Machine-learning estimates, not calculations

Task: estimate the estimated r2SCAN+rVV10 result for Fm-3m LaSe(100) on P42/mcm AgTaF6(001) (remark: this method failed a lab check: work of separation).
Answer: work per unit area to separate the interface into two free surfaces 1.17 J/m^2

Q: What does estimated r2SCAN+rVV10 give for a Sb(0001) coating on In₂O₃(112̄0) (corundum type) (remark: this method failed a lab check: a work of adhesion's change between two substrates)?
A: The reversible work per unit area to separate the interface into two free surfaces is 0.52 J/m^2.

Task: estimate the estimated r2SCAN+rVV10 result for tetragonal InGaP₂(001) [zincblende (100)]/cubic MgSe(100).
Answer: work per unit area to separate the interface into two free surfaces 0.87 J/m^2

Task: estimate the estimated r2SCAN+rVV10 result for rhombohedral LiRhO₂(101̄4)/orthorhombic FeSe₂(101).
Answer: work per unit area to separate the interface into two free surfaces 1.37 J/m^2

Q: What does estimated r2SCAN+rVV10 give for bcc W(110)/orthorhombic ScAlO₃(110) (remark: this method failed a lab check: work of separation)?
A: The work per unit area to separate the interface into two free surfaces is 1.74 J/m^2.

Task: estimate the estimated r2SCAN+rVV10 result for P63/mmc TaS2(0001) on R-3m YOF(0001) (remark: this method failed a lab check: work of separation).
Answer: work per unit area to separate the interface into two free surfaces 0.3 J/m^2

Task: estimate the estimated r2SCAN+rVV10 result for P-31m Li2ZrF6(10-10) on Pmn21 Ag3PS4(100).
Answer: work per unit area to separate the interface into two free surfaces 0.29 J/m^2

Task: estimate the estimated r2SCAN+rVV10 result for rhombohedral KPrS₂(0001)/chalcopyrite AgGaTe₂(101).
Answer: work per unit area to separate the interface into two free surfaces 0.31 J/m^2

Task: estimate the estimated r2SCAN+rVV10 result for hexagonal Ti₂GaC(0001)/body-centered tetragonal In(001).
Answer: work per unit area to separate the interface into two free surfaces 3.14 J/m^2

Q: What does estimated r2SCAN+rVV10 give for P-6m2 WN(0001) on Cmmm Ta5B6(010)?
A: The work per unit area to separate the interface into two free surfaces is 6.78 J/m^2.

Q: What does estimated r2SCAN+rVV10 give for tetragonal Nb₅Se₄(110)/hexagonal InGaO₃(101̄2) (remark: this method failed a lab check: work of separation)?
A: The work per unit area to separate the interface into two free surfaces is 1.52 J/m^2.

Task: estimate the estimated r2SCAN+rVV10 result for B2 HoMg(100)/rock-salt LiF(100) (remark: this method failed a lab check: work of separation).
Answer: work per unit area to separate the interface into two free surfaces 0.5 J/m^2

Q: What does estimated r2SCAN+rVV10 give for hexagonal Re(101̄1)/tetragonal Mo₅Ge₃(110)?
A: The work per unit area to separate the interface into two free surfaces is 5.22 J/m^2.

Q: What does estimated r2SCAN+rVV10 give for fcc Cu(111)/tetragonal Zr₂Si(001)?
A: The work per unit area to separate the interface into two free surfaces is 3.35 J/m^2.

Task: estimate the estimated r2SCAN+rVV10 result for I4/mmm SnF4(001) on P-4m2 AlGaAs2(100) [zincblende (110)].
Answer: work per unit area to separate the interface into two free surfaces 1.15 J/m^2

Task: estimate the estimated r2SCAN+rVV10 result for D0a TaNi₃(001)/CsCl-type SmRh(111).
Answer: work per unit area to separate the interface into two free surfaces 3.76 J/m^2